Predictions of a model fitted to DFT for real and hypothetical materials

At the ML-r2SCAN meta-GGA level, Be3Cu2Ag4Ge3Se12 in P63/mmc (at 300 K) shows a kL (no isotope scattering) of 0.8 W m⁻¹ K⁻¹.

According to an ML model of the study of a defect (r2SCAN, against HSE06's band edges), Al on the Ti site in tetragonal Ba₇SrTi₈O₂₄ in I4mm (remark: further charges may be stable) has a defect formation energy (DFE) with EF at the center of the band gap, under defect-favoring growth conditions of 0.1 eV.

According to an ML model of a dielectric-dependent hybrid + spin-orbit coupling, β-Al1.5In0.25Ga0.25O3/β-Al0.75Ga1.25O3 on β-Al0.75In0.25GaO3(010) (remark: this method failed a lab check) has a valence band offset (β-Al₁.₅In₀.₂₅Ga₀.₂₅O₃ relative to β-Al₀.₇₅Ga₁.₂₅O₃) of -0.2 eV.

At the ML-r2SCAN+rVV10 level, the (0001) trigonal Zn₃Ag₅ surface in P3 shows an electron work function of 4.5 eV.

According to ML-r2SCAN+rVV10, a neutral Te-site vacancy in orthorhombic ordered Mg₀.₅Hg₀.₅Te in Pmn2₁ (at the Te-rich extreme) has an E_f of 1.8 eV.

According to ML-r2SCAN+rVV10, Pt(001) on B-ended Ta2B(001) (CuAl2 structure) (remark: this method failed a lab check) has a separation work of 5.4 J m⁻².

According to ML-r2SCAN meta-GGA, Y2Rh3Ta in Cmmm has a plasma energy ħω_p of 4.3 eV.

According to ML-HSE06 + spin-orbit coupling, the Ga₀.₄₃₇₅In₀.₅₆₂₅As/Al₀.₁₈₇₅In₀.₈₁₂₅P heterojunction grown on InP(001) (remark: this method failed a lab check) has a valence band offset (In₀.₅₆₂₅Ga₀.₄₃₇₅As relative to In₀.₈₁₂₅Al₀.₁₈₇₅P) of 0.5 eV.